Estimates, from a fitted model

Yes — the room-temperature ML-estimated band gap E_g of Co2Ca3Br2O5 (I4/mmm, No. 139) is 1.76 eV.
Likewise, Hf0.38Zr0.62NCl0.7 possesses an ML-estimated ε_0 of 14.4.
For comparison, IrGaO4 has an ML-estimated volume per atom of 10.1 Å³.
- GaSc5O2: ML-estimated Debye temperature θ_D ~ 499 K
Keep in mind that the ML-estimated band gap of Nd2S2.91Se0.09 is 2.7 electron volts.
Actually the ML-estimated energy gap of Ba0.97Cd0.03IF is 5.94 eV.
Cu3C is described by an ML-estimated shear modulus of 64 GPa.
Summary
Pt3Ti7
ML-estimated Vickers hardness H_V: 9.9 GPa
Meanwhile, the ML-estimated high-frequency dielectric constant of Pb0.82Sn0.18Se is 25.8.
Cmcm K3Mo2O4, ML-estimated bulk modulus K: 36 GPa (RT)
Hint: Zn0.19Hg0.81Te has an ML-estimated highest phonon frequency ω_max of 170 wavenumbers.
Here, InYBa2S5 has an ML-estimated band gap energy of 2.9 electron volts.